ML-r2SCAN+D3 predicts that a-S₀.₅₅Se₀.₂₈As₀.₁₇ (remark: a learned potential made the glass) has a predicted gap without tail states of 1.97 eV.
ML-r²SCAN predicts that the (010) surface of La2CoInO6 (P21/c) (from the bulk band edges) has an ionization potential of 5.80 eV.
ML-r2SCAN on a learned potential's paths predicts that Cuᵢ diffusion in CuAl (P6₃/mmc) (path: the easiest) has a migration barrier of 0.35 eV.
ML-r²SCAN predicts that Co₂Ni₄Cu (R3̄m) has a plasma frequency of 6.73 eV.
ML-HSE06 + SOC predicts that the InₓGa₁₋ₓAs (x = 0.5625)/InP heterojunction grown on GaAs₀.₁₈₇₅P₀.₈₁₂₅(001) (remark: this method failed a lab check) has an electron barrier from the first layer into the second of 0.12 eV.
ML-r2SCAN+rVV10 gives amorphous La95Sc5 oxide (remark: a learned potential made the glass) a Young's modulus of 77 GPa.
ML-r²SCAN predicts that dilute-limit Ti incorporation in body-centered cubic elemental gallium (Im3̄m) has a heat of solution from its element of -1.10 eV.
ML-r2SCAN+rVV10 with HSE06 band edges predicts that hexagonal ZnS (101̄0) [4H polytype] grown on InP (110) has a valence offset (film less substrate) of -0.88 eV.
ML-r2SCAN+rVV10 gives a neutral vacancy on the sulfur sublattice (V(S)) in Ga₂SiS (P4̄m2) (S-rich) a defect formation energy of 3.55 eV.
ML-r2SCAN+rVV10 predicts that Pt(111) on TaN-ended Ta2N(11−21) (ε-Fe2N structure) (remark: this method failed a lab check) has a work of separation of 5.05 J/m².
ML-r²SCAN predicts that Fe₀.₇₁La₀.₂P₀.₀₉ amorphous alloy (remark: a learned potential made the glass) has a formation energy of -0.04 eV/atom.
ML-r²SCAN predicts that Mg₃TlPd₁₄ (P1) has a resistivity at 300 K of 24.1 μΩ cm.
ML-r²SCAN predicts that the (10-1) surface of Y4Al2O9 (P21/c) has an ionization potential of 5.63 eV.
ML-r²SCAN gives LuGa(BO₃)₂ (R3̄) a static permittivity of 11.4.
ML-r²SCAN predicts that Zn₄₂Cr₄TePd₁₄Se₃ (P1) has a shear modulus of 36.2 GPa.
ML-BEEF-vdW, on RPBE's structures predicts that a (112)-oriented TbDy₃Sb₈Au₂ surface (P4̄m2) has an adsorption energy of CH3 by BEEF-vdW of 0.53 eV.
ML-r²SCAN gives a (011)-oriented Ag₂TlSn surface (P2₁/m) a work function of 4.03 eV.
ML-r2SCAN+U gives Cr₆W₃O₁₆ (P1̄) a predicted band gap of 1.28 eV.
ML-r2SCAN+rVV10 with HSE06 band edges gives La₂SiO₅ (100) grown on hexagonal CdSe (101̄0) a valence offset (film less substrate) of -1.70 eV.
ML-r²SCAN predicts that a (112̄0)-oriented Ba₂Mg₃Sc₃Al₁₀Pd₂ surface (P3̄m1) has a work function of 3.66 eV.
ML-r²SCAN predicts that SrAl2(PO4)2F2 (P212121) has a static permittivity of 7.9.
ML-r²SCAN predicts that Cs₂TaTe₃O₁₂ (R3̄m) has a predicted band gap of 0.00 eV.
ML-r2SCAN+rVV10 predicts that the CoAl (110)/YNi₂ (111) interface (remark: this method failed a lab check) has a work of separation of 3.41 J/m².
ML-r²SCAN gives SrCo₄Si₂ (P4/nmm) a bulk modulus of 72 GPa.